Machine-learning estimates, not calculations

With ML-estimated HSE06, we obtain for the Na_i defect adjacent to Ga occupying one Zr site in monoclinic ZrO2 in P21/c (remark: shallow levels aren't counted) a thermodynamic charge transition level (+2/+1) from the valence band of 0.33 eV.
Calculations on substitutional arsenic on the oxygen sublattice next to a Mn_i interstitial in hexagonal La2O3 in P-3m1 with ML-estimated HSE06 (remark: shallow levels aren't counted) yield a transition level above valence band (+4/+3) of 1.95 eV.